1. film of MoIr3 on InGaAs2 (001): ML-r2SCAN with HSE06 band edges (remark: this method failed a lab check) n-type Schottky barrier -0.02 eV
2. La4DyBiB2O11 (space group P1), (101) surface: ML-DFT-r2SCAN (remark: 4f levels left out) E_vac − E_VBM 3.86 eV
3. trigonal SrZrV2O8 (space group P-3m1, No. 164): ML-DFT-r2SCAN B_0 80 GPa
4. amorphous Mg49Si41Co10 oxide: ML-r2SCAN with HSE06's shift (remark: a learned potential made the glass; this method failed a lab check) predicted optical gap E_opt from Tauc extrapolation 4.92 eV
5. rhombohedral LaGaO3 (space group R-3c, No. 167), Zr_{La}: ML-PBE0 (remark: further charges may be stable) (−1/0) defect level above the top of the valence band 5.48 eV
6. GaAs0.3125P0.6875/In0.0625Al0.5625Ga0.375As0.875P0.125 on GaAs(001): ML-HSE06 + SOC (remark: this method failed a lab check) VBM of GaAs0.3125P0.6875 relative to In0.0625Al0.5625Ga0.375As0.875P0.125 0.17 eV
7. hexagonal NbVAl6 (space group P-6m2, No. 187): ML-DFT-r2SCAN ħω_p 2.19 eV
8. triclinic C6H12P6O2N8Cl6 (space group P-1, No. 2), (001) facet, from the bulk band edges: ML-r2SCAN+rVV10 E_vac − E_VBM 6.72 eV